Machine-learning estimates for known or invented materials (not simulated directly)

orthorhombic HgCdTe2 in Pbcn, #60, Te vacancy defect | ML-r2SCAN+rVV10 with HSE06 band edges (remark: further charges may be stable) | E(0/+1) - E_VBM 0.44 eV
monoclinic AlGa2As3 in Cc, #9, Si replacing Ga | ML-r2SCAN+rVV10 with HSE06 band edges (remark: further charges may be stable) | E(0/+1) - E_VBM 1.76 eV
monoclinic ScGa3N4 in Cm, #8, O replacing N | ML-DFT-HSE06 (remark: further charges may be stable) | E(0/+1) - E_VBM 3.36 eV
trigonal Mg6As3P in P-3m1, #164, P vacancy defect | ML-r2SCAN+rVV10 with HSE06 band edges (remark: further charges may be stable) | E(0/+1) - E_VBM 1.55 eV
orthorhombic MgHg2S3 in Cmc2_1, #36, Al replacing Mg | ML-r2SCAN+rVV10 with HSE06 band edges (remark: further charges may be stable) | E(0/+1) - E_VBM 1.71 eV
monoclinic Tl2Te2Se3 in C2/m, #12, H interstitial | ML-r2SCAN+rVV10 with HSE06 band edges (remark: further charges may be stable) | E(0/+1) - E_VBM 0.57 eV
cubic Sc4C3 in I-43d, #220, Si replacing C | ML-DFT-HSE06 (remark: further charges may be stable) | E(0/+1) - E_VBM 0.01 eV
SrSiN2 in P21/c, La on Sr's site | ML-DFT-HSE06 (remark: further charges may be stable) | E(0/+1) - E_VBM 3.45 eV
Y3Ho2Mo2O11F5 in P1, F on O's site | ML-DFT-HSE06 (remark: further charges may be stable; 4f levels left out) | E(0/+1) - E_VBM 3.44 eV
tetragonal CaZrV2O8 in I-4m2, #119, Nb replacing Zr | ML-DD-RSH-CAM (remark: further charges may be stable) | E(0/+1) - E_VBM 3.70 eV
CdZn4Se5 in R3m, Ba on Zn's site | ML-DD-RSH-CAM (remark: further charges may be stable) | E(0/+1) - E_VBM 0.31 eV
Li4Mo7W7Se24 in Cm, Se on Mo's site | ML-DFT-HSE06 (remark: further charges may be stable) | E(0/+1) - E_VBM 0.26 eV